Machine-learning estimates, not calculations

orthorhombic NiGe(001) deposited on rock-salt KF(100)
functional: estimated r²SCAN+rVV10
remark: this method failed a lab check: work of separation
work of separation: 0.35 J/m²

orthorhombic CaTiO3(010) deposited on triclinic HfZrO4(001) [baddeleyite (001)]
functional: estimated r²SCAN+rVV10
work of separation: 2.33 J/m²

tetragonal MoSi2(001) deposited on orthorhombic CaTi2O4(021)
functional: estimated r²SCAN+rVV10
work of separation: 3.06 J/m²

C40 NbGe2(10-10) deposited on monoclinic Pt3Si(11-1)
functional: estimated r²SCAN+rVV10
work of separation: 3.28 J/m²

Fm-3m PbS(110) on F-43m InAs(100)
functional: estimated r²SCAN+rVV10
work of separation: 0.75 J/m²

rhombohedral MoB2(10-14) deposited on hexagonal BaAgP(11-20)
functional: estimated r²SCAN+rVV10
remark: this method failed a lab check: work of separation
work of separation: 2.18 J/m²

hexagonal Pd2Si(11-21) deposited on tetragonal Mo5Ge3(101)
functional: estimated r²SCAN+rVV10
work of separation: 3.36 J/m²

hexagonal Hf2S(0001) deposited on cubic TiNiSn(110)
functional: estimated r²SCAN+rVV10
remark: this method failed a lab check: work of separation
work of separation: 3.79 J/m²

Fm-3m HfN(100) on P-3m1 Mg3Sb2(0001)
functional: estimated r²SCAN+rVV10
remark: this method failed a lab check: work of separation
work of separation: 1.3 J/m²

4H-CdBr2(0001) deposited on rhombohedral Al4C3(0001)
functional: estimated r²SCAN+rVV10
work of separation: 0.28 J/m²

orthorhombic SrNbO3(100) deposited on perovskite YScO3(001)
functional: estimated r²SCAN+rVV10
remark: this method failed a lab check: work of separation
work of separation: 3.05 J/m²

tetragonal Mo3B2(110) deposited on monoclinic NbSe3(001)
functional: estimated r²SCAN+rVV10
work of separation: 3.04 J/m²